# Values estimated by a neural network for materials that may not exist (not calculations)

With ML-r2SCAN+rVV10 with HSE06 band edges, we obtain for hydrogen at an interstitial site in AgCuWTe4 (I222, #23) (remark: further charges may be stable) a (-1/0) defect level above the top of the valence band of 0.73 eV.

Calculations on substitutional vanadium in Ge (germanium) (P6_3/mmc, #194) with ML-DD-RSH-CAM (remark: further charges may be stable) yield a (-1/0) defect level above the top of the valence band of 0.15 eV.

With ML-r2SCAN with HSE06 band edges, we obtain for substitutional lithium on the mercury site in Hg2Ge2AsP3 (C2, #5) (remark: further charges may be stable) a (-1/0) defect level above the top of the valence band of 0.00 eV.

Calculations on Al on Sn's site in Ag2SnTeSe2 (Cmc21) with ML-r2SCAN+rVV10 with HSE06 band edges (remark: further charges may be stable) yield a (-1/0) defect level above the top of the valence band of 0.05 eV.

Calculations on hydrogen at an interstitial site in TiS2 (titanium(IV) sulfide) (R-3m, #166) with ML-HSE06 (remark: further charges may be stable) yield a (-1/0) defect level above the top of the valence band of 0.71 eV.

With ML-r2SCAN with HSE06 band edges, we obtain for a potassium-on-strontium antisite defect in K2SrAs4O12 (I-4, #82) (remark: further charges may be stable) a (-1/0) defect level above the top of the valence band of 1.68 eV.

With ML-r2SCAN with HSE06 band edges, we obtain for Se vacancy in Dy2Se3 (Pnma) (remark: further charges may be stable; 4f levels left out) a (-1/0) defect level above the top of the valence band of 1.45 eV.

With ML-r2SCAN with HSE06 band edges, we obtain for hydrogen at an interstitial site in Cu3NbS4 (copper niobium sulfide) (P-43m, #215) (remark: further charges may be stable) a (-1/0) defect level above the top of the valence band of 2.01 eV.

Calculations on a magnesium-on-indium antisite defect in MgInF5 (C2/c, #15) with ML-r2SCAN with HSE06 band edges (remark: further charges may be stable) yield a (-1/0) defect level above the top of the valence band of 3.15 eV.

Calculations on O on P's site in BaP3 (C2/m) with ML-HSE06 (remark: further charges may be stable) yield a (-1/0) defect level above the top of the valence band of 0.63 eV.

With ML-r2SCAN with HSE06 band edges, we obtain for substitutional bromine on the oxygen site in SrZn(BO3)Cl (P-6, #174) (remark: further charges may be stable) a (-1/0) defect level above the top of the valence band of 4.75 eV.

Calculations on F on O's site in CsRaBiTeO6 (R-3m) with ML-r2SCAN with HSE06 band edges (remark: further charges may be stable) yield a (-1/0) defect level above the top of the valence band of 2.07 eV.

Calculations on Sn on Al's site in Sr3AlAs3 (Cmce) with ML-HSE06 (remark: further charges may be stable) yield a (-1/0) defect level above the top of the valence band of 1.35 eV.

With ML-HSE06, we obtain for a missing nitrogen atom in Be2GeSiBN5 (C2, #5) (remark: further charges may be stable) a (-1/0) defect level above the top of the valence band of 4.39 eV.

Calculations on hydrogen at an interstitial site in leiteite (zinc metaarsenite) with ML-DD-RSH-CAM (remark: further charges may be stable) yield a (-1/0) defect level above the top of the valence band of 4.51 eV.

Calculations on H vacancy in Cd2(SeO4)(OH)2 (C2/c) with ML-r2SCAN with HSE06 band edges (remark: further charges may be stable) yield a (-1/0) defect level above the top of the valence band of 2.24 eV.